Output of a DFT surrogate for possibly hypothetical materials (not simulated directly):

| crystal | space group | method | result |
|---|---|---|---|
| Si2H6Se(201) | #96 | an ML model of the study of adsorption in HSE06 (starting from r²SCAN+rVV10's structures) | S adsorption energy (HSE06) 0.64 eV |
| MnCrSe4(11-2) | #10 | ML-r²SCAN | r²SCAN ΔE_ads(Cl) -0.12 eV |